Fm-3m silver(110) with a Fm-3m calcium selenide (100) overlayer
functional: ML-r2SCAN+rVV10
remark: this method failed a lab check
work of separation: 0.9 J/m²